Learned estimates of DFT results for real and hypothetical materials:

We ran ML-r2SCAN meta-GGA on intermetallic LaSc7Ga12Ni16 [P-43m] and found that its opaque-surface solar absorptance α_sol is 42.4 %.
When Ti3Ni2Ge3 (titanium nickel germanide) [Cmcm] is calculated with ML-r2SCAN meta-GGA, the opaque-surface solar absorptance α_sol is 46.9 %.
We ran ML-r2SCAN meta-GGA on Ba4Ho2Cr3Ge12 (barium holmium chromium germanide) [P-6m2] and found that its opaque-surface solar absorptance α_sol is 49.6 %.
When Ru5ZnO4 (ruthenium zinc oxide) [P4/mmm] is calculated with ML-r2SCAN meta-GGA, the opaque-surface solar absorptance α_sol is 35.6 %.